# Learned estimates of DFT results for materials that may not exist (not calculations)

When glassy Ga₁₇Si₉Se₇₄ (at.%) is calculated with ML-r2SCAN+D3 (remark: a learned potential made the glass), the predicted E_gap (excl. tail states) is 1.50 eV.
When CoRh₂Se₂S₄ in Cmcm, No. 63 is calculated with ML-HSE06, the predicted band gap E_g is 0.00 eV.
When ordered BaSr₀.₅Ca₀.₅Si in P1, No. 1 is calculated with an ML model of an optimally tuned hybrid with spin-orbit coupling, the predicted band gap E_g is 0.54 eV.
We ran ML-r2SCAN on Ba3Y8Zn2Ga3 in P4/mmm and found that its bulk elastic modulus is 36.6 GPa.